# A fitted model's guesses

compound	symmetry	system	theory	ionisation energy [eV]
Sr$_{2}$CaF$_{6}$	P3$_{1}$12, No. 151	(11$\bar{2}$1) facet, from the bulk band edges	ML-hybrid DFT (HSE06)	9.69
CoP2O6	C2/m	(100) surface, from the bulk band edges	ML-hybrid DFT (HSE06)	8.47